Surrogate-model predictions

When a Cu atom at an interstitial site next to interstitial Ni in monoclinic HfO2 is calculated with ML-predicted HSE06 (remark: shallow levels aren't counted), the thermodynamic -2/-3 level above the valence band is 5.63 eV.